monolayer WSi2N4 on Mo(110)
functional: ML-r2SCAN+rVV10 with HSE06 band edges
remark: this method failed a lab check
electron Schottky barrier: 0.3 eV

single-layer tin disulfide contacted by platinum ditelluride
functional: ML-r2SCAN+rVV10 with HSE06 band edges
remark: this method failed a lab check
electron Schottky barrier: 0.2 eV

single-layer MoSSe (Se side down) contacted by lead (100)
functional: ML-r2SCAN+rVV10 with HSE06 band edges
remark: this method failed a lab check
electron Schottky barrier: 0.6 eV

single-layer α-In₂Se₃ (tetrahedral indium down) contacted by molybdenum disilicide (110)
functional: ML-r2SCAN+rVV10 with HSE06 band edges
remark: this method failed a lab check
electron Schottky barrier: 0.1 eV

single-layer bismuth oxybromide contacted by Nb₂CS₂
functional: ML-r2SCAN+rVV10 with HSE06 band edges
remark: this method failed a lab check
electron Schottky barrier: 0.9 eV

single-layer molybdenum diselenide contacted by zirconium silicon telluride
functional: ML-r2SCAN+rVV10 with HSE06 band edges
remark: this method failed a lab check
electron Schottky barrier: 1.2 eV

single-layer MoSSe (Se side down) contacted by rhodium ditelluride
functional: ML-r2SCAN+rVV10 with HSE06 band edges
remark: this method failed a lab check
electron Schottky barrier: 1.2 eV

single-layer tin selenide contacted by platinum (100)
functional: ML-r2SCAN+rVV10 with HSE06 band edges
remark: this method failed a lab check
electron Schottky barrier: 0.7 eV

monolayer GeSe on Rh(110)
functional: ML-r2SCAN+rVV10 with HSE06 band edges
remark: this method failed a lab check
electron Schottky barrier: 0.9 eV

monolayer Sb2Te3 on MoSi2(110)
functional: ML-r2SCAN+rVV10 with HSE06 band edges
remark: this method failed a lab check
electron Schottky barrier: -0.2 eV

single-layer platinum diselenide contacted by titanium nitride (100)
functional: ML-r2SCAN+rVV10 with HSE06 band edges
remark: this method failed a lab check
electron Schottky barrier: 0.5 eV

monolayer WSSe (Se side down) on Ni(100)
functional: ML-r2SCAN+rVV10 with HSE06 band edges
remark: this method failed a lab check
electron Schottky barrier: 1.0 eV

single-layer bismuth oxychloride contacted by zirconium ditelluride
functional: ML-r2SCAN+rVV10 with HSE06 band edges
remark: this method failed a lab check
electron Schottky barrier: 0.3 eV

monolayer GaS on Pb(110)
functional: ML-r2SCAN+rVV10 with HSE06 band edges
remark: this method failed a lab check
electron Schottky barrier: 0.4 eV

single-layer tin monoxide contacted by osmium (10-10)
functional: ML-r2SCAN+rVV10 with HSE06 band edges
remark: this method failed a lab check
electron Schottky barrier: 2.0 eV

single-layer lead iodide contacted by thallium (0001)
functional: ML-r2SCAN+rVV10 with HSE06 band edges
remark: this method failed a lab check
electron Schottky barrier: -0.4 eV

single-layer bismuth telluride contacted by 1T-TaSe₂
functional: ML-r2SCAN+rVV10 with HSE06 band edges
remark: this method failed a lab check
electron Schottky barrier: -0.1 eV

single-layer platinum disulfide contacted by copper (110)
functional: ML-r2SCAN+rVV10 with HSE06 band edges
remark: this method failed a lab check
electron Schottky barrier: 1.0 eV

monolayer MoTe2 on Pd(100)
functional: ML-r2SCAN+rVV10 with HSE06 band edges
remark: this method failed a lab check
electron Schottky barrier: 0.9 eV

monolayer PbI2 on RuAl(110)
functional: ML-r2SCAN+rVV10 with HSE06 band edges
remark: this method failed a lab check
electron Schottky barrier: 0.7 eV

monolayer PtS2 on Al(100)
functional: ML-r2SCAN+rVV10 with HSE06 band edges
remark: this method failed a lab check
electron Schottky barrier: 1.1 eV

single-layer tin monoxide contacted by gold (110)
functional: ML-r2SCAN+rVV10 with HSE06 band edges
remark: this method failed a lab check
electron Schottky barrier: 1.6 eV

single-layer palladium disulfide contacted by graphite
functional: ML-r2SCAN+rVV10 with HSE06 band edges
remark: this method failed a lab check
electron Schottky barrier: 0.7 eV

single-layer gallium telluride contacted by ruthenium (11-20)
functional: ML-r2SCAN+rVV10 with HSE06 band edges
remark: this method failed a lab check
electron Schottky barrier: 0.9 eV